Estimates for ideal, clean interfaces

{"formula": "I41md NbAs(101) on P63mc InN(0001)A", "xc": "estimated r2SCAN+rVV10", "remark": "this method failed a lab check: work of separation", "work of separation [J/m²]": 3.19}
{"formula": "I-4 Cu2ZnSnS4(001) on Pm-3m KTaO3(100)", "xc": "estimated r2SCAN+rVV10", "work of separation [J/m²]": 1.05}